{"formula": "Mn3Co on amorphous HfSiO4", "xc": "ML-DFT-r2SCAN", "remark": "a learned potential made the glass; this method failed a lab check", "effective work function [eV]": 4.4}
{"formula": "Zr2Rh6C", "sg": "Fm-3m", "xc": "ML-DFT-r2SCAN", "shear modulus [GPa]": 107}
{"formula": "NaAg7Ta8O24", "sg": "Pm", "case": "(100) surface", "xc": "ML-DFT-r2SCAN", "ionization energy [eV]": 5.9}
{"formula": "Zn2SiS4", "sg": "Pnma", "case": "vacant sulfur site", "xc": "ML-DFT-HSE06", "remark": "further charges may be stable", "transition level above valence band (+1/0) [eV]": 1.3}
{"formula": "a-HfSiO4–AuZn interface", "xc": "ML-DFT-r2SCAN", "remark": "a learned potential made the glass", "unrelaxed work of separation [J/m²]": 0.5}
{"formula": "Ba3ScAl2O8", "sg": "C2/m", "xc": "ML-DFT-r2SCAN", "electronic permittivity by r2SCAN": 4.0}
{"formula": "Ag4Se5O17", "sg": "P-1", "xc": "ML-DFT-r2SCAN", "formation energy [eV/atom]": -0.5}
{"formula": "amorphous SiO2/HfO2 stack with an oxide layer whose cations are 75% aluminum and 25% bismuth", "xc": "ML-DFT-r2SCAN", "remark": "a learned potential made the glass; this method failed a lab check; the HfO2 is largely crystalline", "threshold shift [V]": -0.13}